Machine-learning estimates, not calculations

We ran ML-estimated hybrid DFT (HSE06) on an interstitial vanadium atom neighboring an interstitial lithium atom in m-HfO2 (remark: shallow levels aren't counted) and found that its transition level above valence band (+4/+3) is 2.34 eV.
When the vacancy–lithium complex (VAl–LiAl) in alpha-Al2O3 is calculated with surrogate hybrid DFT (HSE06) (remark: shallow levels aren't counted), the transition level above valence band (+3/+2) is 0.08 eV.
When the iron–tantalum complex (Fe_{i}–Ta_{Hf}) in Hf1 O4 Zr1 (Pc) (ordered alloy) is calculated with ML-predicted hybrid DFT (HSE06) (remark: shallow levels aren't counted), the transition level above valence band (+1/0) is 4.52 eV.
When the iron–vacancy complex (Fe_{i}–V_{Si}) in Si is calculated with ML-hybrid DFT (HSE06) (remark: shallow levels aren't counted), the transition level above valence band (+1/0) is 0.12 eV.
When the antimony–beryllium complex (SbC–BeSi) in 3C-SiC is calculated with ML-predicted hybrid DFT (HSE06) (remark: shallow levels aren't counted), the transition level above valence band (0/-1) is 0.94 eV.
We ran ML-estimated hybrid DFT (HSE06) on Ta on Zr's site next to interstitial Zr in monoclinic ZrO2 (P21/c) (remark: shallow levels aren't counted) and found that its transition level above valence band (+3/+2) is 3.82 eV.
We ran ML-estimated hybrid DFT (HSE06) on the yttrium–lithium complex (YGa–LiGa) in Ga1 N1 (remark: shallow levels aren't counted) and found that its transition level above valence band (+1/0) is 0.11 eV.
We ran ML-estimated hybrid DFT (HSE06) on the scandium–nickel complex (ScB–NiB) in h-BN (remark: shallow levels aren't counted) and found that its transition level above valence band (-2/-3) is 5.41 eV.